Estimates for ideal, clean interfaces

1. F-43m SiGe(110) on R-3m RbLaO2(10-14): ML-estimated r²SCAN+rVV10 ideal work of separation 0.7 J/m²
2. As2S3(010) on a Li3As(0001) substrate: ML-estimated r²SCAN+rVV10 ideal work of separation 0.57 J/m²
3. Ta2Se(001) on a CdBr2(0001) [4H polytype] substrate: ML-estimated r²SCAN+rVV10 (remark: this method failed a lab check: work of separation) ideal work of separation 0.32 J/m²
4. Im-3m Mo(110) on R-3m CaGa2As2(11-20): ML-estimated r²SCAN+rVV10 (remark: this method failed a lab check: work of separation) ideal work of separation 2.61 J/m²